Learned estimates of DFT results (not calculations).

- amorphous As18Ti8Te42S32: ML-r2SCAN with HSE06's shift (remark: a learned potential made the glass; this method failed a lab check) estimated Tauc gap 0.8 eV
- amorphous Ge31Ta38Te31: ML-r2SCAN with HSE06's shift (remark: a learned potential made the glass; this method failed a lab check) estimated Tauc gap 1.7 eV
- amorphous Sb60Ge8Se32: ML-r2SCAN with HSE06's shift (remark: a learned potential made the glass; this method failed a lab check) estimated Tauc gap 0.4 eV
- amorphous Ta69N28Al3 oxide: ML-r2SCAN with HSE06's shift (remark: a learned potential made the glass; this method failed a lab check) estimated Tauc gap 4.2 eV
- amorphous In7S24Se69: ML-r2SCAN with HSE06's shift (remark: a learned potential made the glass; this method failed a lab check) estimated Tauc gap 1.5 eV
- amorphous Ge59S25Te16: ML-r2SCAN with HSE06's shift (remark: a learned potential made the glass; this method failed a lab check) estimated Tauc gap 0.4 eV
- amorphous Hf0.43Ti0.3Al0.27O1.865: ML-r2SCAN with HSE06's shift (remark: a learned potential made the glass; this method failed a lab check) estimated Tauc gap 4.3 eV
- amorphous In0.81Al0.19OxNy (N/(N+O) = 0.55): ML-r2SCAN with HSE06's shift (remark: a learned potential made the glass; this method failed a lab check) estimated Tauc gap 1.7 eV